Estimates, from a fitted model

For each compound: ML-estimated refractive index n; ML-estimated characteristic Debye temperature [kelvins]; ML-estimated enthalpy of formation ΔH_f [eV/atom]; ML-estimated forbidden gap [eV]; ML-estimated thermal conductivity [W/mK]
Br$_3$KCd | 1.82 155 -1.48 4.05 0.56
Zn0.986Te0.755Sb0.2383Y0.0207 | 3.08 228 -0.49 1.50 3.47
FeBr$_2$O$_6$ | 1.98 255 -0.33 2.59 2.83
Eu$_2$CuCl$_3$F$_3$ | 1.87 250 -2.92 3.03 1.43
Nd$_2$GeO$_5$ | 1.94 386 -3.20 5.08 2.93
CaZn$_{0.8}$Bi$_{0.2}$Si$_2$O$_6$ | 1.75 531 -2.96 5.25 2.81
Cu$_2$MoO$_5$ | 2.10 321 -1.39 2.36 1.95
BaCu(GeS3)2 | 2.34 257 -0.92 2.50 0.74
Ba$_2$MgP$_2$(H$_2$O$_5$)$_2$ | 1.66 407 -2.50 7.23 1.63
Nd$_3$Sc$_5$O$_{12}$ | 2.08 549 -3.90 5.48 3.85
Tl$_6$Si$_3$O$_9$ | 2.10 197 -1.92 3.24 1.67
Rb2Ca2Te3O12 | 1.79 390 -1.91 3.34 2.01
Co4MoPb5S6O32 | 1.87 306 -1.54 2.89 1.59
CsPdCl$_3$ | 1.90 143 -1.38 2.19 0.97
Ba$_2$YbBi$_2$BrO$_6$ | 2.08 232 -2.50 2.65 1.55
RbCrO$_2$F$_3$ | 1.64 205 -2.24 2.64 1.05
Sn$_{2.92}$Pb$_{0.08}$N$_4$ | 2.78 469 0.03 1.70 23.3
AlH$_2$BaO$_2$F$_3$ | 1.54 379 -2.97 7.94 1.94
LiScGe$_2$O$_6$ (C2/c) | 1.79 517 -2.56 5.49 5.4
F$_3$GaN$_4$S$_4$ | 1.80 214 -0.44 3.51 1.94
MgSr$_2$Hf$_2$O$_7$ (I4/mmm) | 1.96 494 -3.58 5.63 2.80
RbPH$_2$SO$_3$ | 1.60 256 -1.69 5.66 0.92
Fe$_2$Ga$_4$O$_9$ | 2.15 589 -2.04 2.62 7.6
AgCAs | 2.63 220 0.67 2.13 4.85